Surrogate-model predictions

At the estimated HSE06 level, S on Si's site next to Sc on Si's site in 4H-SiC (P63mc) (remark: shallow levels aren't counted) shows a +1/0 thermodynamic level (from VBM) of 2.31 eV. At the estimated r2SCAN level, Ag_int(+2) in polar orthorhombic HfO2 shows an energy barrier for diffusion (excluding formation) of 1.71 eV.